Calculated results with some random noise added

{"formula": "Si", "case": "indium–selenium complex (InSi–SeSi)", "xc": "approximate HSE", "association energy (In_Si⁻ + Se_Si⁺ ⇌ (In_Si-Se_Si)⁰, positive = bound) [eV]": 1.04}
{"formula": "4H-SiC", "sg": "P6_3mc, hexagonal", "case": "phosphorus–sulfur complex (PC–SC)", "xc": "approximate HSE", "association energy (P_C⁺ + S_C⁰ ⇌ (P_C-S_C)⁺, positive = bound) [eV]": 0.51}
{"formula": "AlN", "case": "gallium–germanium complex (GaAl–GeAl)", "xc": "approximate HSE", "association energy (Ga_Al⁰ + Ge_Al⁻ ⇌ (Ga_Al-Ge_Al)⁻, positive = bound) [eV]": 0.41}
{"formula": "C", "sg": "Fd-3m", "case": "Au migration by the interstitial mechanism, diamond-cubic, charge +1", "xc": "approximate HSE", "3D migration barrier [eV]": 4.94}
{"formula": "monoclinic ZrO2", "case": "carbon–titanium complex (CO–TiZr)", "xc": "approximate HSE", "remark": "the host may rearrange around C_O(+4)", "association energy (C_O⁴⁺ + Ti_Zr⁰ ⇌ (C_O-Ti_Zr)⁴⁺, positive = bound) [eV]": 1.51}
{"formula": "HfZrO4", "sg": "Pc", "case": "Al on Zr's site next to Sc on Hf's site, an ordered alloy", "xc": "approximate HSE", "remark": "Al_Zr–Sc_Hf can rearrange into a lower defect", "association energy (Al_Zr⁻ + Sc_Hf⁻ ⇌ (Al_Zr-Sc_Hf)²⁻, positive = bound) [eV]": -0.67}
{"formula": "c-In2O3", "case": "gallium–fluorine complex (Ga_In–F_i)", "xc": "approximate HSE", "remark": "Ga_In–F_i can rearrange into a lower defect; F_i can rearrange into a lower defect", "association energy (Ga_In⁰ + F_i⁻ ⇌ (Ga_In-F_i)⁻, positive = bound) [eV]": -0.13}
{"formula": "2H-MoS2", "sg": "P63/mmc", "case": "interstitial H next to interstitial H", "xc": "approximate HSE", "association energy (neutral pair from neutral constituents, positive = bound) [eV]": 2.04}
{"formula": "SiO2", "sg": "P3221", "case": "N migration by the vacancy mechanism, α-quartz, on O's site, paired with a vacancy of O, charge +1", "xc": "approximate HSE", "remark": "r2SCAN's barrier changed by -0.33 eV from the smaller supercell to the larger, so it may not be converged in the cell's size; In r2SCAN a form with the empty site further from the guest, or the host further rearranged, lies up to 1.1 eV below the lowest compact form; The r2SCAN search in 72 sites also met a path whose top is at only about 3.4 eV", "3D migration barrier [eV]": 4.05}
{"formula": "baddeleyite-type HfO2", "case": "sulfur–sulfur complex (SO–SO)", "xc": "approximate HSE", "remark": "a level of S_O–S_O may be missing", "association energy (S_O⁰ + S_O⁰ ⇌ (S_O-S_O)⁰, positive = bound) [eV]": 0.41}
{"formula": "hexagonal La2O3", "case": "strontium–zirconium complex (SrLa–ZrLa)", "xc": "approximate HSE", "association energy (Sr_La⁻ + Zr_La⁺ ⇌ (Sr_La-Zr_La)⁰, positive = bound) [eV]": 0.4}
{"formula": "zinc-blende GaSb", "sg": "F-43m", "case": "Ga on Sb's site next to Ga on Sb's site", "xc": "approximate HSE", "remark": "at or just beyond a band edge in HSE06", "transition level (3−/4−) above Ev [eV]": 0.52}